Learned estimates of DFT results for possibly hypothetical materials.

| Formula | Space group | Functional | Reflectivity (633 nm) [%] |
|---|---|---|---|
| trigonal Y-Mg-Al compound YMg₄Al₂ | P3m1 | ML-r²SCAN | 66.0 |